Sr2MgHgTe4 (space group P1, No. 1)
functional: ML-DD-r²SCANH with spin-orbit coupling
excess of the least direct gap over the band gap by DD-r2SCANH: 0.019 eV

Y2O2(O2) (space group P31m, No. 157)
functional: ML-DD-r²SCANH with spin-orbit coupling
excess of the least direct gap over the band gap by DD-r2SCANH: 0.138 eV

Hf2Be3GeTe2O15 (space group P312, No. 149)
functional: ML-DD-r²SCANH with spin-orbit coupling
excess of the least direct gap over the band gap by DD-r2SCANH: 0.056 eV

MgZnF4 (space group Cmmm, No. 65)
functional: ML-DD-r²SCANH with spin-orbit coupling
excess of the least direct gap over the band gap by DD-r2SCANH: 0.079 eV